Surrogate-model predictions

4H-SiC, V_C-mediated Sn_C diffusion, -1 charge state; estimated r²SCAN; migration barrier 5.11 eV
zinc-blende ZnTe, interstitial Ru diffusion, +2 charge state; ML-predicted r²SCAN; migration barrier 1.03 eV
zircon-type ZrSiO4, V_O-mediated Cl_O diffusion, +3 charge state; ML-predicted r²SCAN; migration barrier 2.7 eV
WC-type TaN, V_N-mediated Cr_N diffusion; estimated r²SCAN; migration barrier 4.95 eV
monoclinic ZrO2, interstitial Fe diffusion, +1 charge state; surrogate r²SCAN; migration barrier 2.77 eV
rutile GeO2, interstitial Be diffusion, +2 charge state; surrogate r²SCAN; migration barrier 0.66 eV
rutile TiO2, interstitial Mn diffusion, +3 charge state; ML-estimated HSE; migration barrier 0.87 eV
fluorite-type CaF2, interstitial B diffusion, +1 charge state; ML-HSE; migration barrier 0.94 eV
bixbyite Sc2O3, interstitial Be diffusion, +2 charge state; ML-r²SCAN; migration barrier 1.75 eV
rock-salt MgO, V_O-mediated Cl_O diffusion, -1 charge state; surrogate r²SCAN; migration barrier 5.15 eV
polar orthorhombic HfO2, interstitial Mn diffusion, +2 charge state; estimated HSE; migration barrier 2.86 eV
ordered crystalline InGaZnO4, interstitial Bi diffusion, +5 charge state; estimated r²SCAN; migration barrier 1.98 eV
GaAs [F-43m], C migration by the vacancy mechanism, zinc-blende, on As's site, paired with a vacancy of As, charge -1; ML-r²SCAN; migration barrier 2.47 eV
orthorhombic Si2N2O, interstitial W diffusion, +1 charge state; ML-predicted HSE; migration barrier 0.84 eV
zinc-blende BAs, V_B-mediated Ti_B diffusion, +2 charge state; ML-predicted r²SCAN; migration barrier 3.87 eV
zinc-blende ZnS, interstitial vanadium diffusion, +2 charge state; ML-estimated r²SCAN; migration barrier 1.19 eV